Machine-learning estimates, not calculations

| compound | symmetry | system | method | result |
|---|---|---|---|---|
| Si2N2O | Cmc21 | Mg on Si's site next to O on N's site | ML-predicted HSE06 | binding energy for (Mg(Si)-O(N))[0] formed from Mg(Si)[−1] + O(N)[+1] (positive = bound) 2.19 eV |
| gallium nitride | - | pair made of selenium incorporated on the nitrogen sublattice and magnesium incorporated on the gallium sublattice | estimated HSE06 | binding energy for n-type limit, E_F = E_c (positive = bound) 0.62 eV |
| magnesium oxide | - | pair made of rhenium incorporated on the magnesium sublattice and chlorine incorporated on the oxygen sublattice | ML-HSE06 | binding energy for (Cl(O)-Re(Mg))[+4] formed from Cl(O)[+1] + Re(Mg)[+3] (positive = bound) -1.48 eV |
| β-gallium oxide | C2/m | pair made of molybdenum incorporated on the gallium sublattice and iron incorporated on the gallium sublattice | ML-HSE06 | binding energy for n-type limit, E_F = E_c (positive = bound) 0.05 eV |